ML-HSE06+SOC gives an Al0.8125Ga0.1875Sb/In0.25Al0.75As0.1875Sb0.8125 heterostructure, (001) orientation, at the in-plane lattice constant of GaSb (remark: this method failed a lab check) an electron barrier from the first layer into the second of 0.0 eV.
ML-HSE06+SOC predicts that an In0.5Ga0.5P/In0.25Ga0.75As0.25Sb0.75 heterostructure, (001) orientation, at the in-plane lattice constant of GaAs (remark: this method failed a lab check) has an electron barrier from the first layer into the second of -0.2 eV.
ML-HSE06+SOC gives Si0.96875Ge0.03125/Ge on Ge(110) (remark: this method failed a lab check) an electron barrier from the first layer into the second of 0.4 eV.
ML-HSE06+SOC predicts that a Ge/Si0.46875Ge0.53125 heterostructure, (110) orientation, at the in-plane lattice constant of In0.875Ga0.125P (remark: this method failed a lab check) has an electron barrier from the first layer into the second of 0.0 eV.
ML-HSE06+SOC predicts that a GaAs/In0.8125Al0.1875As heterostructure, (001) orientation, at the in-plane lattice constant of GaP0.75Sb0.25 (remark: this method failed a lab check) has an electron barrier from the first layer into the second of -0.4 eV.
ML-HSE06+SOC predicts that an In0.5Ga0.5As/InAs heterostructure, (001) orientation, at the in-plane lattice constant of InP (remark: this method failed a lab check) has an electron barrier from the first layer into the second of -0.2 eV.
ML-HSE06+SOC gives In0.3125Al0.6875As/In0.8125Ga0.1875As on GaP0.0625Sb0.9375(001) (remark: this method failed a lab check) an electron barrier from the first layer into the second of -0.9 eV.
ML-HSE06+SOC predicts that a Si0.03125Ge0.96875/In0.3125Ga0.6875P heterostructure, (110) orientation, at the in-plane lattice constant of GaAs (remark: this method failed a lab check) has an electron barrier from the first layer into the second of 0.3 eV.
ML-HSE06+SOC gives Si0.34375Ge0.65625/Si on Si0.93Ge0.07(110) (remark: this method failed a lab check) an electron barrier from the first layer into the second of -0.2 eV.
ML-HSE06+SOC gives an In0.5625Ga0.4375As/In0.6875Al0.125Ga0.1875As0.6875Sb0.3125 heterostructure, (001) orientation, at the in-plane lattice constant of In0.875Al0.125As (remark: this method failed a lab check) an electron barrier from the first layer into the second of 0.2 eV.
ML-HSE06+SOC predicts that an In0.125Al0.875N/In0.0625Al0.875Ga0.0625N heterostructure, (10−10) orientation, at the in-plane lattice constant of Al0.5Ga0.5N (remark: this method failed a lab check) has an electron barrier from the first layer into the second of 0.3 eV.
ML-HSE06+SOC gives an Al0.75Ga0.25Sb/Al0.9375Ga0.0625Sb heterostructure, (001) orientation, at the in-plane lattice constant of GaSb (remark: this method failed a lab check) an electron barrier from the first layer into the second of 0.0 eV.